Q: What does ML-r2SCAN+rVV10 give for the (100) NiPd2 surface (C2/m)?
A: The work function is 4.91 eV.

Task: estimate the ML-r2SCAN on a learned potential's paths result for U migration by the interstitial mechanism in AcScUO6 (P-31c) (charge: 2, path: the easiest).
Answer: migration barrier 1.71 eV

Q: What does ML-r2SCAN+rVV10 give for amorphous zirconium lanthanum oxynitride (Zr0.64La0.36O0.781N0.693) (remark: a learned potential made the glass)?
A: The density is 5.76 g/cm³.

Q: What does ML-r2SCAN with hybrid band edges give for a-In0.9Y0.1O1.5/molybdenum disulfide monolayer (remark: a learned potential made the glass; this method failed a lab check)?
A: The electron barrier is -0.52 eV.

Q: What does ML-r2SCAN+rVV10 with HSE06 band edges give for a substitutional Ni impurity at the Zn site (NiZn) in ordered Cd0.75Zn0.25Se (P-43m) (at the defect's most favorable μ limit) (remark: further charges may be stable)?
A: The formation energy with Fermi level in mid gap is 0.56 eV.

Task: estimate the ML-r2SCAN+rVV10 result for the niobium carbide (110) (rock salt type)–titanium nitride (001) interface (remark: this method failed a lab check).
Answer: work of separation 2.70 J/m²

Q: What does ML-DFT (r2SCAN) give for Ir4Pd4Ru4TiZn3 (I4/mmm)?
A: The plasma frequency is 4.07 eV.

Task: estimate the ML-hybrid DFT (HSE06) result for interstitial Li in LiRuO3 (R3c) (remark: further charges may be stable).
Answer: transition level above valence band (+1/0) 1.74 eV

Task: estimate the ML-DFT (r2SCAN) result for nickel monophosphide deposited on cadmium selenide (0001).
Answer: interface energy 1.12 J/m²

Task: estimate the ML-r2SCAN+rVV10 result for PbPt6Sn4Te12 (P4mm).
Answer: energy of formation -0.36 eV/atom

Task: estimate the ML-DFT (r2SCAN) result for tau-Al2B6Ni21.
Answer: bulk modulus 242 GPa

Q: What does ML-DFT (r2SCAN) give for the (010) AlBi3O6 surface (Cc)?
A: The ionization energy is 5.61 eV.

Q: What does ML-r2SCAN and r2SCAN+rVV10 give for Ba5Sb2Si (Pnma)?
A: The electronic permittivity is 11.5.

Q: What does ML-r2SCAN+rVV10 give for the (001) surface of GaCl3 (C2/m)?
A: The ionization energy is 8.29 eV.

Q: What does ML-r2SCAN+rVV10 give for scandium aluminate (100) on top of orthorhombic strontium zirconate (010), lattice match 2 (remark: this method failed a lab check)?
A: The work of separation is 2.22 J/m².

Task: estimate the ML-r2SCAN+rVV10 result for antimony(01-12)/germanium monosulfide monolayer.
Answer: unrelaxed work of separation 0.40 J/m²

Q: What does ML-r2SCAN+rVV10 give for Pmmn TaNi3(010) on Fm-3m Li3Sb(100), fit 3 (remark: this method failed a lab check)?
A: The work of separation is 2.37 J/m².

Task: estimate the ML model of a learned potential result for amorphous As50Sb8Se42.
Answer: density 4.49 g/cm³

Task: estimate the ML-r2SCAN with hybrid band edges result for a-Ho0.7Al0.3O1.5/indium antimonide (remark: a learned potential made the glass; this method failed a lab check; 4f levels left out).
Answer: electron barrier 3.18 eV

Task: estimate the ML-r2SCAN+rVV10 result for amorphous Ta0.37Nb0.3Ti0.28Li0.05O2.26 (remark: a learned potential made the glass).
Answer: density 5.54 g/cm³

Task: estimate the ML-r2SCAN+rVV10 result for lead(100)/gallium(II) sulfide monolayer.
Answer: unrelaxed work of separation 0.25 J/m²

Q: What does ML-DFT (r2SCAN) give for a-SiO2/(La,Na)Ox/a-HfO2 (interlayer with La:Na = 50:50 and 10.9×10¹⁴ cations cm⁻²) (remark: a learned potential made the glass; this method failed a lab check; the HfO2 is largely crystalline)?
A: The threshold shift is -1.200 V.

Task: estimate the ML-DFT (r2SCAN) result for Ag and Ca on each other's sites in Ag2Ca (P6/mmm) (charge: 0).
Answer: energy to exchange two nearby atoms 2.09 eV

Q: What does ML-HSE06 + SOC give for an Al0.1875Ga0.8125As0.375Sb0.625/GaSb0.9375As0.0625 heterostructure, (001) orientation, at the in-plane lattice constant of GaAs0.0625Sb0.9375 (remark: this method failed a lab check)?
A: The electron barrier from the first layer into the second is 0.12 eV.